formula	space group	functional	valence-band spin splitting [meV]
K2GeSe3	P63	ML-r2SCAN+SOC	3.7
C5H10Re2O6	P21	ML-r2SCAN+SOC	12.4
Ga8H10Cu2I3NO2	P-1	ML-r2SCAN+SOC	0.0
MgSr2BaRbSb2P	Pmn21	ML-r2SCAN+SOC	3.0